Machine-learning estimates, not calculations

4H-SiC (P63mc), first-neighbour pair formed by an extra Cu atom between lattice sites and Au on the C sublattice | surrogate HSE06 (remark: shallow levels aren't counted) | E(+2/+1) − E_VBM 0.39 eV
rutile SnO2 (P42/mnm), complex of C substituting for O and interstitial N | ML-estimated HSE06 (remark: shallow levels aren't counted) | ε(+5/+3) referenced to the valence band edge 1.27 eV
silicon, C_i interstitial paired with a Mn interstitial | surrogate HSE06 (remark: shallow levels aren't counted) | transition level above valence band (+1/0) 0.84 eV
InGaZnO4 (P2/m), nearest-neighbor pair of tungsten in place of one zinc atom and scandium on the gallium site, an ordered alloy | ML-estimated HSE06 (remark: shallow levels aren't counted) | location of ε(+3/+2) above the valence band edge 2.07 eV